Formula; Functional; Remark; Electron Schottky barrier [eV]
fcc Ag(110) contact on orthorhombic GeAsSe(001); ML-r2SCAN+rVV10 with HSE06 band edges; this method failed a lab check; 0.63